Machine-learning estimates, not calculations

ZnSnP2(100) [I-42d] on SrTiO3(110) [Pm-3m] was studied in ML-r2SCAN+rVV10, where its work of separation (WoS) equals 0.67 J/m2.